non-crystalline GeSbSe (atomic ratio Ge:Sb:Se = 8:29:63) / ML-r2SCAN with HSE06's shift (remark: a learned potential made the glass; this method failed a lab check) / estimated Tauc band gap: 1.5 eV
non-crystalline Hf$_{20.6}$P$_{7.1}$Ge$_{4.5}$O$_{67.8}$ / ML-r2SCAN with HSE06's shift (remark: a learned potential made the glass; this method failed a lab check) / estimated Tauc band gap: 5.7 eV
amorphous La2O3-TiO2 (molar ratio 69.5:30.5) / ML-r2SCAN with HSE06's shift (remark: a learned potential made the glass; this method failed a lab check) / estimated Tauc band gap: 4.7 eV
non-crystalline TiGeSe (atomic ratio Ti:Ge:Se = 29:47:24) / ML-r2SCAN with HSE06's shift (remark: a learned potential made the glass; this method failed a lab check) / estimated Tauc band gap: 1.5 eV
non-crystalline Ta$_{24.8}$Ti$_{4.4}$O$_{70.8}$ / ML-r2SCAN with HSE06's shift (remark: a learned potential made the glass; this method failed a lab check) / estimated Tauc band gap: 4.5 eV
amorphous Nb68Lu32 oxide / ML-r2SCAN with HSE06's shift (remark: a learned potential made the glass; this method failed a lab check) / estimated Tauc band gap: 4.3 eV
non-crystalline GaYSe (atomic ratio Ga:Y:Se = 51:28:21) / ML-r2SCAN with HSE06's shift (remark: a learned potential made the glass; this method failed a lab check) / estimated Tauc band gap: 1.9 eV
non-crystalline B–Si–Al–O–N (19 at.% B, 17.3 at.% Si, 4.9 at.% Al, 35.3 at.% O and 23.5 at.% N) / ML-r2SCAN with HSE06's shift (remark: a learned potential made the glass; this method failed a lab check) / estimated Tauc band gap: 5.2 eV
non-crystalline GeAsSbS (atomic ratio Ge:As:Sb:S = 14:20:19:47) / ML-r2SCAN with HSE06's shift (remark: a learned potential made the glass; this method failed a lab check) / estimated Tauc band gap: 1.3 eV
amorphous Hf57Al43 oxynitride with 16% N / ML-r2SCAN with HSE06's shift (remark: a learned potential made the glass; this method failed a lab check) / estimated Tauc band gap: 4.4 eV
non-crystalline Si$_{19.6}$B$_{9.8}$Zn$_{8.3}$O$_{62.3}$ / ML-r2SCAN with HSE06's shift (remark: a learned potential made the glass; this method failed a lab check) / estimated Tauc band gap: 5.3 eV
non-crystalline BaSiAsSe (atomic ratio Ba:Si:As:Se = 4:25:30:41) / ML-r2SCAN with HSE06's shift (remark: a learned potential made the glass; this method failed a lab check) / estimated Tauc band gap: 1.9 eV
non-crystalline Pb$_{42}$Ba$_8$O$_{50}$ / ML-r2SCAN with HSE06's shift (remark: a learned potential made the glass; this method failed a lab check) / estimated Tauc band gap: 2.5 eV
amorphous Zn67Co23Hf10 oxide / ML-r2SCAN with HSE06's shift (remark: a learned potential made the glass; this method failed a lab check) / estimated Tauc band gap: 3.1 eV
non-crystalline Si–Al–Ba–O–N (22.9 at.% Si, 12.9 at.% Al, 4.4 at.% Ba, 40 at.% O and 19.7 at.% N) / ML-r2SCAN with HSE06's shift (remark: a learned potential made the glass; this method failed a lab check) / estimated Tauc band gap: 5.2 eV
non-crystalline Ge$_{28.6}$Mg$_{7.1}$O$_{64.3}$ / ML-r2SCAN with HSE06's shift (remark: a learned potential made the glass; this method failed a lab check) / estimated Tauc band gap: 4.2 eV